{"compound": "Co4Tl3As4", "space_group": "Pnma", "method": "ML-r²SCAN", "bulk modulus [GPa]": 50.4}
{"compound": "Lu5Co4Zr10N20", "space_group": "No. 12", "method": "ML-r²SCAN", "bulk modulus [GPa]": 202}
{"compound": "HfTiZn6", "space_group": "No. 123", "method": "ML-r²SCAN", "bulk modulus [GPa]": 112}
{"compound": "BaIr8P4", "space_group": "No. 71", "method": "ML-r²SCAN", "bulk modulus [GPa]": 222}
{"compound": "MgNiTe", "space_group": "No. 216", "method": "ML-r2SCAN+rVV10", "bulk modulus [GPa]": 90}
{"compound": "CsRbH12C6N6", "space_group": "P1", "method": "ML-r2SCAN+rVV10", "bulk modulus [GPa]": 16.7}
{"compound": "HfMg2LiCN3", "space_group": "No. 123", "method": "ML-r²SCAN", "bulk modulus [GPa]": 146}
{"compound": "(PH4)2MgF4", "space_group": "No. 14", "method": "ML-r2SCAN+rVV10", "bulk modulus [GPa]": 23.4}
{"compound": "Y4ZnCdGa4Mo2", "space_group": "No. 7", "method": "ML-r²SCAN", "bulk modulus [GPa]": 92}
{"compound": "Fr2Nb2O5", "space_group": "No. 123", "method": "ML-r²SCAN", "bulk modulus [GPa]": 120}
{"compound": "MgMo4S8", "space_group": "C2/c", "method": "ML-r²SCAN", "bulk modulus [GPa]": 64}
{"compound": "Ti3TaZn", "space_group": "No. 12", "method": "ML-r²SCAN", "bulk modulus [GPa]": 127}
{"compound": "TiMo3N", "space_group": "No. 129", "method": "ML-r²SCAN", "bulk modulus [GPa]": 269}
{"compound": "CeHfO4", "space_group": "No. 227", "method": "ML-r²SCAN", "bulk modulus [GPa]": 211}
{"compound": "EuPdIn2", "space_group": "C2/m", "method": "ML-r²SCAN", "bulk modulus [GPa]": 62}
{"compound": "BaCa10ZnSbRh2", "space_group": "No. 146", "method": "ML-r²SCAN", "bulk modulus [GPa]": 25.9}
{"compound": "Nd2Mn3FeSi4", "space_group": "No. 115", "method": "ML-r²SCAN", "bulk modulus [GPa]": 94}
{"compound": "Au5Mg2Al4", "space_group": "No. 12", "method": "ML-r²SCAN", "bulk modulus [GPa]": 103}
{"compound": "Sc6As2PTe3", "space_group": "No. 12", "method": "ML-r²SCAN", "bulk modulus [GPa]": 80}
{"compound": "Y3RhCr2InPb2", "space_group": "No. 38", "method": "ML-r²SCAN", "bulk modulus [GPa]": 80}
{"compound": "NH4Gd(C2O4)2·H2O", "space_group": "No. 13", "method": "ML-r2SCAN+rVV10", "bulk modulus [GPa]": 36.6}
{"compound": "Ca5Zn2Bi", "space_group": "No. 140", "method": "ML-PBEsol", "bulk modulus [GPa]": 31.5}
{"compound": "Zr5PdPb3", "space_group": "No. 193", "method": "ML-r²SCAN", "bulk modulus [GPa]": 112}
{"compound": "KInTeO3", "space_group": "Cmce", "method": "ML-r²SCAN", "bulk modulus [GPa]": 41.6}